Learned estimates of DFT results for materials that may not exist (not simulated directly).

We ran an ML model of the study of a defect (r²SCAN+rVV10, against HSE06's band edges) on B on the S site in Be$_{2}$Zn$_{3}$Cd$_{3}$S$_{8}$ (space group No. 176) (remark: further charges may be stable) and found that its formation energy of the defect with the Fermi level at mid-gap, under growth conditions that favour it is 3.8 eV.
We ran ML-r²SCAN+rVV10 with HSE06 band edges on interstitial H in Ba$_{2}$MgAs$_{2}$ (space group No. 36) (in the growth limit that most favours this defect) (remark: further charges may be stable) and found that its defect formation energy E^f for a mid-gap Fermi level is 1.1 eV.
We ran ML-r²SCAN with HSE06 band edges on C on the Bi site in ErBi$_{2}$O$_{4}$Cl (space group No. 123) (in the growth limit that most favours this defect) (remark: further charges may be stable) and found that its defect formation energy E^f for a mid-gap Fermi level is 2.7 eV.
When an In antisite on the Ag site in AgIn$_{5}$Se$_{8}$ (space group No. 111) (in the growth limit that most favours this defect) is calculated with ML-r²SCAN+rVV10 with HSE06 band edges (remark: further charges may be stable), the defect formation energy E^f for a mid-gap Fermi level is -0.5 eV.
We ran ML-r²SCAN with HSE06 band edges on Mg on the Nd site in NdSmGa$_{2}$O$_{6}$ (space group No. 8) (in the growth limit that most favours this defect) (remark: further charges may be stable) and found that its defect formation energy E^f for a mid-gap Fermi level is 1.1 eV.
We ran an ML model of the study of a defect (r²SCAN+rVV10, against HSE06's band edges) on interstitial H in ZnCd$_{3}$O$_{4}$ (space group No. 215) (remark: further charges may be stable) and found that its formation energy of the defect with the Fermi level at mid-gap, under growth conditions that favour it is -0.5 eV.
When interstitial H in GaAl$_{3}$N$_{4}$ (space group No. 31) (in the growth limit that most favours this defect) is calculated with ML-r²SCAN with HSE06 band edges (remark: further charges may be stable), the defect formation energy E^f for a mid-gap Fermi level is 2.3 eV.
When Fe on the Dy site in Dy$_{2}$O$_{3}$ (space group No. 12) (in the growth limit that most favours this defect) is calculated with ML-r²SCAN with HSE06 band edges (remark: further charges may be stable), the defect formation energy E^f for a mid-gap Fermi level is 1.2 eV.
We ran ML-r²SCAN+rVV10 with HSE06 band edges on Cu on the Zn site in ZnTe (space group No. 186) (in the growth limit that most favours this defect) (remark: further charges may be stable) and found that its defect formation energy E^f for a mid-gap Fermi level is -0.3 eV.
We ran an ML model of the study of a defect (r²SCAN, against HSE06's band edges) on Li on the Ga site in GaAs (space group No. 216) (remark: further charges may be stable) and found that its formation energy of the defect with the Fermi level at mid-gap, under growth conditions that favour it is 1.1 eV.
We ran ML-r²SCAN with HSE06 band edges on Mg on Ca's site in CaMg3SiN4 (space group I41/a) (in the growth that favours it most) (remark: further charges may be stable) and found that its defect formation energy E^f for a mid-gap Fermi level is 0.8 eV.
When C on the Se site in Cu$_{2}$InGaTe$_{2}$Se$_{2}$ (space group No. 5) (in the growth limit that most favours this defect) is calculated with ML-r²SCAN+rVV10 with HSE06 band edges (remark: further charges may be stable), the defect formation energy E^f for a mid-gap Fermi level is 3.1 eV.
When Al on the Mg site in MgGaF$_{5}$ (space group No. 20) (in the growth limit that most favours this defect) is calculated with ML-r²SCAN with HSE06 band edges (remark: further charges may be stable), the defect formation energy E^f for a mid-gap Fermi level is -1.0 eV.
When interstitial Mg in Bi$_{12}$SnO$_{20}$ (space group No. 197) is calculated with an ML model of the study of a defect (r²SCAN, against HSE06's band edges, with one trapped carrier's self-interaction removed) (remark: further charges may be stable), the formation energy of the defect with the Fermi level at mid-gap, under growth conditions that favour it is 1.5 eV.
When interstitial H in Ti$_{3}$O$_{3}$N$_{2}$ (space group No. 63) (in the growth limit that most favours this defect) is calculated with ML-r²SCAN with HSE06 band edges (remark: further charges may be stable), the defect formation energy E^f for a mid-gap Fermi level is 0.2 eV.
We ran ML-r²SCAN+rVV10 with HSE06 band edges on K on the Ba site in Ba$_{2}$TiS$_{4}$ (space group No. 62) (in the growth limit that most favours this defect) (remark: further charges may be stable) and found that its defect formation energy E^f for a mid-gap Fermi level is -0.1 eV.